Values estimated by a neural network for known or invented materials (not calculations)

ML-DFT-r2SCAN run on In1 Ti6 Zn1 (No. 123) finished: root-mean-square Fermi velocity = 2.16 ×10⁵ m/s
ML-DFT-r2SCAN run on CrHf7N4 (Pm) finished: root-mean-square Fermi velocity = 3.02 ×10⁵ m/s
ML-DFT-r2SCAN run on La1 Ta6 Zn5 (No. 71) finished: root-mean-square Fermi velocity = 3.28 ×10⁵ m/s
ML-DFT-r2SCAN run on C2 Sc3 Se2 V1 (No. 156) finished: root-mean-square Fermi velocity = 2.33 ×10⁵ m/s
ML-DFT-r2SCAN run on C2 N8 Na1 Zr4 (No. 187) finished: root-mean-square Fermi velocity = 3.33 ×10⁵ m/s
ML-DFT-r2SCAN run on Ag4 Ba2 Ga1 In2 (No. 139) finished: root-mean-square Fermi velocity = 6.93 ×10⁵ m/s
ML-DFT-r2SCAN run on Ag1 Al3 Ir4 Ni2 Zr6 (No. 156) finished: root-mean-square Fermi velocity = 2.85 ×10⁵ m/s
ML-DFT-r2SCAN run on PrRhAl2 (Cmcm) finished: root-mean-square Fermi velocity = 4.61 ×10⁵ m/s
ML-DFT-r2SCAN run on In5 Mg1 Rh1 (No. 123) finished: root-mean-square Fermi velocity = 9.0 ×10⁵ m/s
ML-DFT-r2SCAN run on Ca1 Cu2 Mg8 Zn1 (No. 51) finished: root-mean-square Fermi velocity = 7.32 ×10⁵ m/s
ML-DFT-r2SCAN run on Fe3 Ga1 Ir1 (No. 3) finished: root-mean-square Fermi velocity = 3.43 ×10⁵ m/s
ML-DFT-r2SCAN run on Nb1 Ru2 Sc1 (No. 123) finished: root-mean-square Fermi velocity = 6.57 ×10⁵ m/s
ML-DFT-r2SCAN run on Gd2 Nd2 O7 (No. 227) finished: root-mean-square Fermi velocity = 2.12 ×10⁵ m/s
ML-DFT-r2SCAN run on N6 Rh1 Ti2 (No. 12) finished: root-mean-square Fermi velocity = 3.36 ×10⁵ m/s
ML-DFT-r2SCAN run on Al3 O2 Sc3 Ta1 (No. 189) finished: root-mean-square Fermi velocity = 3.27 ×10⁵ m/s
ML-DFT-r2SCAN run on Cu2 Fe2 Ir2 Sc3 (No. 69) finished: root-mean-square Fermi velocity = 3.51 ×10⁵ m/s